Approximate values from a learned model for materials that may not exist

crystal & symmetry & method & result \\
\hline
C7H9NO2 & P-1 & ML-r2SCAN+rVV10 & K0 14.3 GPa \\
ordered AlP0.75As0.25 & R3m & ML-r2SCAN+rVV10 & orientation-averaged linear expansion coefficient α(300 K) 3.5 ×10⁻⁶ K⁻¹ \\